# Values estimated by a neural network for possibly hypothetical materials (not simulated directly)

We ran ML-r2SCAN+rVV10 with HSE06 band edges on interstitial Te in Cd16Te4Se3S9 [Pmn21] (remark: further charges may be stable) and found that its (0/1+) CTL below the CBM is 1.09 eV.
We ran ML-r2SCAN on Hf2TiAlNi7Ag2 [Cmmm] and found that its total magnetic moment per atom is 0.000 Bohr magnetons per atom.
We ran ML-r2SCAN on CrPd2O7 [I-4m2] and found that its abs((N_↑ − N_↓)/(N_↑ + N_↓)) at E_F is 4.9 %.
When Cd3CuFe3O8 [R-3m] is calculated with ML-r2SCAN+U, the average volume per atom is 11.8 A^3/atom.
When calcium fluorobromide [#129] is calculated with ML-r2SCAN+rVV10, the elastic constant C66 is 36.7 GPa.
We ran ML-r2SCAN+U on BeCo2O4 [#227] (at 300 K) and found that its lattice thermal conductivity (k_L) is 92 W/(m K).
When BeAl2GeO6 [#62] is calculated with ML-r2SCAN shifted to the HSE06 gap, the photon energy hν at the 1 per micron onset of direct absorption is 6.58 eV.
When Ca2In2Se5 [#164] is calculated with ML-HSE06, the α_e is 36.7 Å³ per formula unit.
When Ca5Zn6PPd3Pt6 [#63] is calculated with ML-r2SCAN, the Poisson's ratio (μ) is 0.356.
When Mn4Co7Ge6 [Im-3m] is calculated with ML-r2SCAN (remark: probably metallic, and in good metals electrons carry most of the heat), the κ_min is 1.28 W/(m K).
We ran ML-r2SCAN on KLaO2 [R-3m] (at 300 K) and found that its median mean free path Λ of thermal energy carriers is 14.3 nm.
When Ca2SiO3Cl2 [I4/m] is calculated with ML-r2SCAN + spin-orbit coupling, the r2SCAN gap with SOC is 5.92 eV.